Surrogate-model predictions

With ML-HSE06, we obtain for a nearest-neighbor pair of a Li_i interstitial and scandium replacing an indium atom in InGaZnO4 (P2/m) (an ordered alloy) a Fermi-level-dependent binding energy at the valence band's top of 0.05 eV.

Calculations on Al on In's site next to F on As's site in CuAu-I ordered InGaAs2 (an ordered alloy) with estimated HSE06 yield a E_B (neutral) of 0.33 eV.

Calculations on the nearest-neighbour configuration of P on the O sublattice and interstitial N in fluorite CeO2 with ML-HSE06 yield an energy released by the reaction P_O(+5) + N_i(+3) → P_O–N_i(+8) of -0.48 eV.

With ML-HSE06, we obtain for the nearest-neighbour configuration of one In atom in place of a host Be atom and F at a site normally held by O in wurtzite BeO (P63mc) a binding energy (positive if they attract) (F_O(-3) + In_Be(-1) → F_O–In_Be(-4)) of 2.16 eV.

Calculations on a N atom at an interstitial site beside a F interstitial in bulk 2H-MoS2 with estimated HSE06 yield a binding energy of the neutral pair of 1.61 eV.

With surrogate HSE06, we obtain for the nearest-neighbour configuration of N on the Ge sublattice and an extra Cr atom between lattice sites in diamond-cubic Ge a binding energy (positive if they attract) (Fermi level at mid-gap) of 1.67 eV.

With surrogate HSE06, we obtain for As replacing a Si atom next to a Li_i interstitial in quartz (SiO2) (P3221) a binding energy (positive if they attract) (As_Si(+1) + Li_i(+1) → As_Si–Li_i(+2)) of -1.31 eV.

With estimated HSE06, we obtain for the first-neighbour pair formed by I on the O sublattice and the N_O substitutional defect in hexagonal La2O3 a binding energy of the +2 complex of 0.97 eV.

Calculations on the Mo_Si-Y_Si complex in HfSiO4 (I41/amd) with ML-HSE06 yield a charge-conserving binding energy for Mo_Si(+2) + Y_Si(+1) → Mo_Si–Y_Si(+3) of -0.3 eV.

Calculations on a nearest-neighbor pair of a sodium atom at an interstitial site and a manganese interstitial in 4H-SiC with ML-HSE06 yield a binding energy (positive if they attract) (Mn_i(+1) + Na_i(+1) → Mn_i–Na_i(+2)) of -0.04 eV.

With ML-estimated HSE06, we obtain for the nearest-neighbour pair of H at an interstitial site and Cl occupying one N site in wurtzite AlN a defect-pair binding energy for Cl_N(0) + H_i(-1) → Cl_N–H_i(-1) of 0.52 eV.

With estimated HSE06, we obtain for Se on O's site next to Sr on Hf's site in HfZrO4 (Pc) (an ordered alloy) a complex binding energy with E_F at the conduction band's bottom of 0.14 eV.

Calculations on a single Cu interstitial next to C at an interstitial site in monoclinic HfO2 with ML-predicted HSE06 yield a binding energy for C_i(-2) + Cu_i(0) → C_i–Cu_i(-2) of 1.42 eV.

Calculations on a complex of an interstitial Co atom and an interstitial Co atom at nearest-neighbour separation in monoclinic ZrO2 with ML-estimated HSE06 yield a pair binding energy for a Fermi level at the host's own trapped hole's level of -1.87 eV.

With ML-HSE06, we obtain for the nearest-neighbour pair of Be occupying one In site and Sr on the In sublattice in bixbyite In2O3 (Ia-3) a fixed-charge binding energy (q = -2) of 0 eV.

Calculations on a complex of Cl on the P site and Ti on the Ga site in zinc-blende GaP with ML-predicted HSE06 yield a pair binding energy (Cl_P(0) + Ti_Ga(0) → Cl_P–Ti_Ga(0)) of 0.87 eV.

Calculations on a nearest-neighbor pair of substitutional Ta on the Al sublattice and Si substituting for Al in theta-Al2O3 with estimated HSE06 yield a binding energy of the pair in charge state +1 of 0.26 eV.

With surrogate HSE06, we obtain for the Mo_B-Be_i complex in cubic BN an energy lowering upon pairing, Mo_B(0) + Be_i(+1) → Mo_B–Be_i(+1) of 2.47 eV.

With surrogate HSE06, we obtain for the Ge_Mg-Ti_Mg pair in rock-salt MgO a binding energy (positive if they attract) (Ge_Mg(0) + Ti_Mg(+1) → Ge_Mg–Ti_Mg(+1)) of 0.35 eV.

Calculations on Hf on Cu's site next to interstitial Cr in Cu2O (Pn-3m) with ML-predicted HSE06 yield a binding energy (positive if they attract) (Hf_Cu(+1) + Cr_i(0) → Hf_Cu–Cr_i(+1)) of 0.67 eV.

With ML-HSE06, we obtain for an empty Zr lattice site and La at a site normally held by Zr on neighbouring sites in ZrSiO4 (I41/amd) a E_B (neutral) of 1.45 eV.

Calculations on a nearest-neighbor pair of zirconium in place of one yttrium atom and molybdenum on the yttrium site in cubic Y2O3 (Ia-3) with ML-HSE06 yield a binding energy for Mo_Y(-1) + Zr_Y(+1) → Mo_Y–Zr_Y(0) of 0.53 eV.

With estimated HSE06, we obtain for Si substituting for O adjacent to the Ti monovacancy in tetragonal SrTiO3 a binding energy of the pair in charge state 0 of 3.37 eV.

With ML-estimated HSE06, we obtain for interstitial C paired with substitutional Ag on the La site at nearest-neighbour distance in rhombohedral LaAlO3 an energy lowering upon pairing, Ag_La(-1) + C_i(+4) → Ag_La–C_i(+3) of 2.04 eV.